Rough figures, taken from calculations and perturbed at random

## ZnTe (space group F-43m), Si migration by the interstitial mechanism, zinc-blende, charge 0
approximate HSE06 results
hopping barrier for long-range diffusion (in all three dimensions): 1 eV

## bixbyite In2O3 (space group Ia-3), N_O-F_i pair
approximate HSE06 results
remark: N_O–F_i(+3) can rearrange into a lower defect; N_O–F_i(+3) is lower with its parts further apart; N_O–F_i can rearrange into a lower defect; F_i can rearrange into a lower defect
charge-conserving binding energy for N_O(+4) + F_i(-1) → N_O–F_i(+3): 1.1 eV

## diamond cubic Si (space group Fd-3m), nearest-neighbour configuration of a single Te atom replacing Si and Te at a site normally held by Si
approximate HSE06 results
binding energy (positive if they attract) (Fermi level at mid-gap): 0.69 eV

## α-quartz SiO2, Zr on the Si sublattice and an extra O atom between lattice sites side by side
approximate HSE06 results
ε(+1/0) above the valence band maximum: 2.09 eV

## α-CaF2, one F atom in an interstitial position immediately neighbouring a vacancy left by a missing Ca atom
approximate HSE06 results
remark: the host may rearrange around v_Ca–F_i(+2); the host may rearrange around v_Ca–F_i(+1)
thermodynamic charge transition level (+2/+1) from the valence band: 0.79 eV

## monoclinic HfO2, oxygen vacancy beside aluminum in place of one hafnium atom
approximate HSE06 results
binding energy associated with Al_Hf(-1) + v_O(+1) → Al_Hf–v_O(0): 0.65 eV

## β-Ga2O3, H_i interstitial next to an O interstitial
approximate HSE06 results
ε(+1/-1) above the valence band maximum: 2.78 eV

## HfZrO4 (space group Pc), Mg at a Hf site next to Ti on the Hf site, an ordered alloy
approximate HSE06 results
remark: the host may rearrange around Mg_Hf–Ti_Hf(+2); the host may rearrange around Mg_Hf–Ti_Hf(+1)
thermodynamic +2/+1 level above the valence band: 0.16 eV